Values estimated by a neural network (not first-principles results):

We ran ML-DFT (r2SCAN) on a (011) slab of Ga$_{2}$Fe$_{7}$Ge$_{2}$Ir$_{3}$ (Cmcm) and found that its specific surface energy is 1.74 J/m^2.
We ran ML-DFT (r2SCAN) on a (101) slab of ordered In$_{0.5}$Al$_{0.5}$Bi (I$\bar{4}$2d) and found that its specific surface energy is 0.48 J/m^2.
When a (110) slab of MgAlGaTe$_{4}$ (I$\bar{4}$) is calculated with ML-r2SCAN+rVV10, the specific surface energy is 0.55 J/m^2.
When a (112) slab of La$_{4}$Rh$_{3}$Zn (Pmm2) is calculated with ML-DFT (r2SCAN), the specific surface energy is 0.88 J/m^2.
When a (10$\bar{1}$) slab of Ca$_{4}$Gd$_{9}$Si$_{12}$Pt$_{8}$ (P2$_{1}$/m) is calculated with ML-r2SCAN+rVV10, the specific surface energy is 1.40 J/m^2.
When a (010) slab of Sr$_{3}$IrO$_{5}$ (C2/c) is calculated with ML-DFT (r2SCAN), the specific surface energy is 0.90 J/m^2.
We ran ML-DFT (r2SCAN) on a (11$\bar{2}$3) slab of Hf$_{3}$Nb$_{3}$Ge$_{2}$ (R32) and found that its specific surface energy is 1.90 J/m^2.
We ran ML-DFT (r2SCAN) on the (100) surface of Tl2Sb2MoW3O12 (Ima2) and found that its specific surface energy is 0.55 J/m^2.